Within ML-HSE, AgCaLaSn (F-43m) is found to have an estimated Eg of 0.0 eV.
Rb2NaTl3F12 (R-3m) was studied in ML-HSE, where its estimated Eg equals 4.5 eV.
Within ML-HSE, BC₃₆Ga₃Si₃₃ (Cm) is found to have an estimated Eg of 3.0 eV.
ZrTi15O32 (P-4m2) was studied in ML-HSE, where its estimated Eg equals 3.7 eV.
Ga₃₂NiO₅₆Sr₇ (C2) was studied in ML-HSE, where its estimated Eg equals 3.5 eV.
Cs₃Sb₄Sn₂Ta₁₄W₈ (C2/m) was studied in ML-HSE, where its estimated Eg equals 0.0 eV.
Ag2Se (C2/m) was studied in ML-HSE, where its estimated Eg equals 0.4 eV.
Within ML-HSE, O₇P₂Sc (P-1) is found to have an estimated Eg of 1.7 eV.
Within ML-HSE, AsBe₂Cl₂Li (P2₁/m) is found to have an estimated Eg of 3.6 eV.
Within ML-HSE, STe₃Zr₃ (P2₁/m) is found to have an estimated Eg of 0.0 eV.
Ac₃InO₃ (C2/m) was studied in ML-HSE, where its estimated Eg equals 0.0 eV.
Within ML-HSE, Ba₈P₅Se (I-4) is found to have an estimated Eg of 0.0 eV.